Neural-network predictions for possibly hypothetical materials (not calculations):

ML-r²SCAN run on CdTe(001) contacted by TaPd3 finished: energy per unit interface area = 0.69 J m-2
ML-r²SCAN run on H-terminated diamond(100) contacted by Rh2Sb finished: energy per unit interface area = 1.21 J m-2
ML-r²SCAN run on 6H-SiC(0001) contacted by Ti5Ge3 finished: energy per unit interface area = 2.00 J m-2
ML-r²SCAN run on ZnSe(001) contacted by Au2Pb finished: energy per unit interface area = 0.39 J m-2
ML-r²SCAN run on ZnO(000-1) contacted by TiCu finished: energy per unit interface area = -3.36 J m-2
ML-r²SCAN run on GaN(0001) contacted by Zr5Si3 finished: energy per unit interface area = 0.42 J m-2
ML-r²SCAN run on CdSe(10-10) contacted by AuZn finished: energy per unit interface area = 0.49 J m-2
ML-r²SCAN run on VRh on Ga2AsSb(110) finished: energy per unit interface area = 0.31 J m-2
ML-r²SCAN run on Ti3Ga on α-Ga2O3(11-20) finished: energy per unit interface area = -4.06 J m-2
ML-r²SCAN run on β-Ga2O3(100) contacted by PtSn4 finished: energy per unit interface area = 1.19 J m-2
ML-r²SCAN run on Ga2AsSb(001) contacted by RuO2 finished: energy per unit interface area = -1.81 J m-2
ML-r²SCAN run on Ga2AsSb(110) contacted by Cr2AlC finished: energy per unit interface area = 1.19 J m-2
ML-r²SCAN run on ZnTe(001) contacted by NbSi2 finished: energy per unit interface area = 1.55 J m-2
ML-r²SCAN run on BeTe(001) contacted by RuO2 finished: energy per unit interface area = -3.36 J m-2
ML-r²SCAN run on Ta5As4 on Si(111), with segregated Ga finished: energy per unit interface area = 1.08 J m-2
ML-r²SCAN run on SiGe(100) contacted by Rh2Sb finished: energy per unit interface area = -0.45 J m-2